Neural-network predictions for materials that may not exist (not calculations):

At the ML-DFT (r2SCAN) level, SrAl3Ge (I4mm) shows an average acoustic velocity of 2.73 km/s. According to ML-DFT (r2SCAN), Mg4RhPt (C2/c) has an average acoustic velocity of 2.49 km/s. At the ML-DFT (r2SCAN) level, ScF9Ga2 (P4/mmm, No. 123) shows an average acoustic velocity of 4.25 km/s. According to ML-DFT (r2SCAN), ScZrZnGe3 (Amm2, No. 38) has an average acoustic velocity of 3.54 km/s. According to ML-r2SCAN+rVV10, SrSnS (P21/m, No. 11) has an average acoustic velocity of 2.52 km/s. According to ML-DFT (r2SCAN), TiZrCo3 (Cmcm, No. 63) has an average acoustic velocity of 3.03 km/s. At the ML-DFT (r2SCAN) level, RuNiRh2 (R3m, No. 160) shows an average acoustic velocity of 3.82 km/s. According to ML-DFT (r2SCAN), Y3FeGa3B2 (P-62m) has an average acoustic velocity of 3.79 km/s. According to ML-r2SCAN+U, SrCaGd2AlCrO8 (P-1, No. 2) has an average acoustic velocity of 4.18 km/s. At the ML-DFT (r2SCAN) level, Sr2CaMnRh2 (Pmma) shows an average acoustic velocity of 2.20 km/s. At the ML-DFT (r2SCAN) level, La2PdGa3 (Cm, No. 8) shows an average acoustic velocity of 2.27 km/s. According to ML-DFT (r2SCAN), Ca6Hf3ScTi2As12 (P312) has an average acoustic velocity of 3.20 km/s. According to ML-DFT (r2SCAN), VSn2Al (I-4m2, No. 119) has an average acoustic velocity of 3.06 km/s. At the ML-DFT (r2SCAN) level, Zr4Zn9Ge8Ru3 (P4/mmm, No. 123) shows an average acoustic velocity of 3.15 km/s. At the ML-DFT (r2SCAN) level, Y3Mg3Zr9Ru (P63/mmc, No. 194) shows an average acoustic velocity of 2.84 km/s. According to ML-DFT (r2SCAN), IrPt3B2 (C2/m) has an average acoustic velocity of 2.01 km/s. At the ML-DFT (r2SCAN) level, Er3Ga3Fe6Cu3Os (P4mm) shows an average acoustic velocity of 2.46 km/s. According to ML-DFT (r2SCAN), YbMgRh (Pnma, No. 62) has an average acoustic velocity of 2.22 km/s. According to ML-DFT (r2SCAN), Ca2CoPtTe4 (Amm2, No. 38) has an average acoustic velocity of 1.77 km/s. According to ML-DFT (r2SCAN), Y2MgIr3 (P-3m1, No. 164) has an average acoustic velocity of 2.49 km/s. According to ML-DFT (r2SCAN), Sc4NiZn3 (P4/mmm, No. 123) has an average acoustic velocity of 3.39 km/s. At the ML-r2SCAN+rVV10 level, La12Ag2PdN3 (Amm2, No. 38) shows an average acoustic velocity of 1.87 km/s. According to ML-DFT (r2SCAN), BaSr2YRh4 (R-3m, No. 166) has an average acoustic velocity of 1.98 km/s. According to ML-DFT (r2SCAN), CrNi2Pd6 (Fmmm, No. 69) has an average acoustic velocity of 2.80 km/s. According to ML-r2SCAN+U, Mg14PbFeO16 (Pmmm, No. 47) has an average acoustic velocity of 5.39 km/s. At the ML-DFT (r2SCAN) level, LaGa3RhAl (P2/m, No. 10) shows an average acoustic velocity of 3.02 km/s. At the ML-DFT (r2SCAN) level, SnIr2PdO8 (Cmmm, No. 65) shows an average acoustic velocity of 3.50 km/s. At the ML-DFT (r2SCAN) level, P3ZnMg2 (P4/mmm, No. 123) shows an average acoustic velocity of 3.39 km/s. At the ML-DFT (r2SCAN) level, NdAuSb (P63/mmc, No. 194) shows an average acoustic velocity of 2.23 km/s. According to ML-DFT (r2SCAN), Rb2SrMg3Ta6O20 (P21, No. 4) has an average acoustic velocity of 3.17 km/s. According to ML-DFT (r2SCAN), Ru2Pd5 (C2/c, No. 15) has an average acoustic velocity of 2.76 km/s. According to ML-DFT (r2SCAN), Ti2NiPdV2 (P-6m2, No. 187) has an average acoustic velocity of 3.29 km/s.